Estimates, from a fitted model

Columns: ML-estimated band gap energy [electron volts]; ML-estimated ion-clamped dielectric constant; ML-estimated energy of formation [eV/atom]; ML-estimated bulk modulus K [GPa]
CdSiAg2S4 | 2.7, 5.5, -0.57, 61
Rb4Ta2S11 | 2.5, 4.2, -1.1, 17.3
Li0.64Mg0.5Ge1.5Ga0.36N3 (Cmc21) | 3.8, 4.5, -0.62, 142
NdGdMo2SO6 | 1.3, 5.8, -2.7, 131
CeIn3Se6 | 1.1, 8, -1.0, 46.1
Cs2SnTeBr6 | 1.7, 4.4, -1.2, 13.3
Eu6Hf3In2GeSe17 | 1.3, 8, -1.6, 48.9
Ag0.102Cu0.578Ga0.64Sn0.35S2 | 1.6, 6.8, -0.65, 56
KGdSe2 | 3.1, 5.3, -2.0, 38.0
Cu0.7525Tl2.2575Sb0.89As0.12Se3.98 (I-42m) | 0.8, 11, -0.27, 27.7
HgAsS3 | 2.2, 7.6, -0.18, 25.6
SbNO | 2.6, 5.0, -0.48, 27.8
Cu1.8Se0.1S0.9 | 2.0, 9, -0.25, 85
KB3Se10P2 | 2.5, 5.5, -0.36, 17.9
K2Mg3Se4O12 | 5.4, 2.9, -1.8, 40.4
Rb3Ag9(AsS4)4 | 2.2, 5.4, -0.38, 34.0